# ML estimates for materials that may not exist

With ML-r²SCAN, we obtain for nickel containing dissolved nitrogen at 400 kelvin a GB segregation free energy of -0.93 eV.
Calculations on a Se substitutional on S in Cu2ZnGeS4 (I-4) (growth conditions most conducive to defect formation) with ML-r²SCAN with HSE06 band edges (remark: further charges may be stable) yield a formation energy (E_F = E_g/2) of 0.12 eV.